Estimates for ideal, clean interfaces

Fm-3m Al(100) on Fm-3m Yb(100) by ML-r2SCAN+rVV10 → work of separation 1.97 J/m²
CuPd(110) bonded to MgTiO3(10−14) (ilmenite structure) by ML-r2SCAN+rVV10 (remark: this method failed a lab check: a work of adhesion's change between two substrates) → work of separation 1.1 J/m²